Surrogate-model predictions for possibly hypothetical materials

compound; space group; theory; result
Ba3Zr2O7; I4/mmm; ML-HSE; high-frequency relative permittivity 4.02
Cr2 Cu1 O8 Y1; P2/c; ML-r²SCAN; electronic dielectric permittivity εel (r2SCAN meta-GGA) 8.2
Bi2 Cu2 O5; Pcc2; ML-r²SCAN; electronic dielectric permittivity εel (r2SCAN meta-GGA) 6.48
Al2 Ca1 O10 Si3; Cc; ML-HSE; high-frequency relative permittivity 2.31
Mo2 O9 Y2; Cm; ML-HSE; high-frequency relative permittivity 3.74
K3 O4 V1; P2₁3; ML-r²SCAN; electronic dielectric permittivity εel (r2SCAN meta-GGA) 2.58
BaAu2Se2; I41/amd; ML-r²SCAN; electronic dielectric permittivity εel (r2SCAN meta-GGA) 6.60
Ac3 O6 Pb1; R3̄; ML-HSE06, on the structure from r²SCAN; electronic contribution to the relative permittivity at the HSE06 level 4.10
ZnAl2SiP4; Pmc21; ML-r²SCAN; electronic dielectric permittivity εel (r2SCAN meta-GGA) 8.3
Cd2 Hf1 Mg2 O8 Ti1; P1̄; ML-HSE; high-frequency relative permittivity 4.07
Ba1 Bi1 Nb1 O6 Sr1; R3; ML-r²SCAN; high-frequency relative permittivity 5.14
Ca10(O2)(PO4)6; P1; ML-r²SCAN; electronic dielectric permittivity εel (r2SCAN meta-GGA) 2.79